Surrogate-model predictions for known or invented materials

compound	space group	system	method	remark	result
orthorhombic InGaN2(100) [wurtzite (11-20)]/orthorhombic Ca2Ge(100) heterojunction	-	-	ML-r2SCAN+rVV10 with HSE06 band edges	-	conduction offset (film less substrate) -0.56 eV
LaAcO2Se	I4mm, No. 107	-	ML-DFT-r2SCAN	-	widest phonon gap 32 cm-1
RuWO6	P-1, No. 2	-	ML-DFT-r2SCAN	-	lead of parallel spins over the best other order -25 meV per magnetic atom
Hf3NiMg3Si2	P-62m, No. 189	-	ML-DFT-r2SCAN	-	mean interband ε2 from 800 to 2500 nm 30.6
ZrIr6P4	P-6m2, No. 187	-	ML-DFT-r2SCAN	-	elastic constant (C12) 210 GPa
CaLaRuPt	F-43m, No. 216	-	ML-DFT-r2SCAN	-	interband ε2 (3 eV) 10.4
ullmannite-type BiIrTe	-	-	ML-DFT-r2SCAN	-	reflectance below the gap 0.441
PtAs2	Pa-3	Ge on As's site	ML-DFT-HSE06	further charges may be stable	transition level below conduction band (0/-1) 0.60 eV